## monoclinic CaGe₂F₆ (C2/m)
ML-r²SCAN+rVV10 results
C33: 40 GPa